ML-r2SCAN gives tetragonal HfV6Rh in P4/nmm, #129 a T_D derived from the average phonon frequency of 375 K.

ML-r2SCAN gives orthorhombic YPdZn in Immm, #71 a D(E_F) of 0.609 per eV per atom.